These calculated values have been blurred a little, so none is exact.

What does approximate r²SCAN (VASP, on a learned potential's structure, cutoff ev: 450, mesh ang: 32, semicore: True) give for the segregation energy per point defect of a Σ19(116) grain boundary in Mo with O in hole 3 and S for its roomy atom and O for its tight atom? -2.58 eV.
For the segregation energy per point defect of the S-doped Cu Σ27(115) grain boundary (open substitutional site, 2× cell), approximate LDA (VASP, on a learned potential's structure, mesh ang: 32) yields -0.64 eV.
Evaluating the segregation energy per point defect for a Σ19(331) grain boundary in Cu with Si in hole 1 with approximate r²SCAN (Ansatz, relaxing) gives about 0.3 eV.
When the B-doped Ru (10-13) GB (model 2, interstitial sites 1, 2 and 3 occupied) is treated with approximate LDA (Quantum ESPRESSO, on a learned potential's structure), the segregation energy per point defect is -1.10 eV.
Based on approximate r²SCAN (VASP, on a learned potential's structure, cutoff ev: 450, mesh ang: 32, semicore: True), the segregation energy per point defect for the vacancy-containing Ru (11-23) GB (model 2, open lattice site vacant) is estimated at -0.40 eV.
The approximate LDA (VASP, on a learned potential's structure) data give the segregation energy per point defect for the B-doped Rh Σ5(210) GB (interstitial site 1) as about -1.6 eV.
For a (10-11) ruthenium grain boundary with carbon atoms occupying interstices 1 and 2, the approximate r²SCAN (VASP, on a learned potential's structure, cutoff ev: 450, mesh ang: 32, semicore: True) segregation energy per point defect is about 0.12 eV.
Note that the approximate r²SCAN (Ansatz, on a learned potential's structure, mesh ang: 32) segregation energy per point defect for the Si-doped Ir Σ5(210) GB (interstitial site 1) is about -1.09 eV.
Based on approximate r²SCAN, the segregation energy per point defect for a Σ3 (110) twist grain boundary in Cu (second configuration) with S at interstitial site 3 and a vacancy at the tight site is estimated at about -0.7 eV.
For a Σ11(113) grain boundary in molybdenum with carbon occupying interstitial position 2, we find the approximate r²SCAN (VASP, on a learned potential's structure, grain ang: 15, mesh ang: 32, relaxed ang: 10) segregation energy per point defect to be about -2.10 eV.
Turning to a Σ5(310) boundary in Mo with C segregated to interstitial position 1 and to the small-volume substitutional position, the approximate LDA (VASP, on a learned potential's structure) segregation energy per point defect amounts to about -2.06 eV.
This section concerns a Σ11(113) grain boundary in Cu with substitutional O at the loose site in a 4-fold supercell, whose segregation energy per point defect in approximate r²SCAN is -0.09 eV.
The segregation energy per point defect that approximate r²SCAN+rVV10 (Ansatz, mesh ang: 32) assigns to the Co Σ5(100) twist GB with interstitial F at site 3 and with N and B substituted at the loose and tight sites respectively is -1.4 eV.
The approximate r²SCAN value of the segregation energy per point defect for a Σ11(113) grain boundary in Ir with substitutional P at the loose site in a 2-fold supercell is -0.93 eV.
What does approximate r²SCAN give for the segregation energy per point defect of a Σ5(310) Mo grain boundary with C at interstitial sites 1 and 3? about -1.32 eV.
The approximate r²SCAN value of the segregation energy per point defect for the Σ13(320) Mo GB (variant 2) with C_i in cavity 1 is -2.75 eV.
Note that the approximate HSE06 (VASP, on a learned potential's structure, mesh ang: 24) segregation energy per point defect for a (10-13) grain boundary in Ru with C substituted at the large-volume site is about 1.32 eV.
